Estimated by a model fitted to DFT

[surrogate r2SCAN+rVV10] Ti2C (110)/AgInS2 (101) junction (remark: this method failed a lab check: work of separation): work per unit area to separate the interface into two free surfaces = 3.81 J/m2
[surrogate r2SCAN+rVV10] ZnSnP2 (101)/WS2 (0001) junction: work per unit area to separate the interface into two free surfaces = 0.17 J/m2
[surrogate r2SCAN+rVV10] Pm-3m LaPb3(100) on P3121 AlAsO4(01-12) (remark: this method failed a lab check: work of separation): work per unit area to separate the interface into two free surfaces = 2.01 J/m2
[surrogate r2SCAN+rVV10] Ta4N5 (001)/ZrN (100) junction: work per unit area to separate the interface into two free surfaces = 2.83 J/m2
[surrogate r2SCAN+rVV10] Fm-3m ZrO2(110) on I-42d SiO2(110): work per unit area to separate the interface into two free surfaces = 2.36 J/m2
[surrogate r2SCAN+rVV10] Al (111)/Bi2Te2Se (0001) junction (remark: this method failed a lab check: work of separation): work per unit area to separate the interface into two free surfaces = 0.47 J/m2
[surrogate r2SCAN+rVV10] AlTi4N3 (0001)/CsGeI3 (11-20) junction (remark: this method failed a lab check: work of separation): work per unit area to separate the interface into two free surfaces = 1.92 J/m2
[surrogate r2SCAN+rVV10] P42/mnm TaO2(100) on Pm-3m CuAu3(100): work per unit area to separate the interface into two free surfaces = 1.13 J/m2
[surrogate r2SCAN+rVV10] NbGa3 (001)/HfB2 (0001) junction: work per unit area to separate the interface into two free surfaces = 4.64 J/m2
[surrogate r2SCAN+rVV10] Cmcm Pd3Te2(021) on P-3m1 PdTe2(0001): work per unit area to separate the interface into two free surfaces = 1.27 J/m2
[surrogate r2SCAN+rVV10] Mo (110)/Hf3AlN (001) junction: work per unit area to separate the interface into two free surfaces = 4.23 J/m2
[surrogate r2SCAN+rVV10] C2/c CaGa4O7(100) on Immm K2PtS2(011): work per unit area to separate the interface into two free surfaces = 0.71 J/m2
[surrogate r2SCAN+rVV10] Zn (0001)/CdCN2 (11-20) junction (remark: this method failed a lab check: work of separation): work per unit area to separate the interface into two free surfaces = 0.77 J/m2
[surrogate r2SCAN+rVV10] Ni2Ge (100)/Rh (111) junction: work per unit area to separate the interface into two free surfaces = 3.61 J/m2
[surrogate r2SCAN+rVV10] Mg (10-11)/VB (010) junction: work per unit area to separate the interface into two free surfaces = 3.23 J/m2
[surrogate r2SCAN+rVV10] Zr (0001) on a N-terminated tungsten carbide-structured TaN (10−12) substrate (remark: this method has passed no lab check, and failed one on pairs that react): reversible work per unit area to separate the interface into two free surfaces = 4.4 J/m2
[surrogate r2SCAN+rVV10] Ni (001) on a ZnTiO3 (10−14) substrate (remark: this method failed a lab check: a work of adhesion's change between two substrates): reversible work per unit area to separate the interface into two free surfaces = 1.81 J/m2
[surrogate r2SCAN+rVV10] ScAl3 (110)/tetragonal BaTiO3 (110) junction (remark: this method failed a lab check: work of separation): work per unit area to separate the interface into two free surfaces = 1.95 J/m2
[surrogate r2SCAN+rVV10] GaO2H (100)/KH (100) junction: work per unit area to separate the interface into two free surfaces = 0.48 J/m2
[surrogate r2SCAN+rVV10] Nb3Au (100)/Cs2SnCl6 (111) junction (remark: this method failed a lab check: work of separation): work per unit area to separate the interface into two free surfaces = 1.75 J/m2
[surrogate r2SCAN+rVV10] Ta (110)/PbTe (100) junction (remark: this method failed a lab check: work of separation): work per unit area to separate the interface into two free surfaces = 2.55 J/m2
[surrogate r2SCAN+rVV10] YIr2 (100)/SrMoO4 (001) junction (remark: this method failed a lab check: work of separation): work per unit area to separate the interface into two free surfaces = 1.75 J/m2
[surrogate r2SCAN+rVV10] TiIr3 (100)/Pm (0001) junction: work per unit area to separate the interface into two free surfaces = 4.19 J/m2
[surrogate r2SCAN+rVV10] Er (0001)/Cu3Al (100) junction: work per unit area to separate the interface into two free surfaces = 3.14 J/m2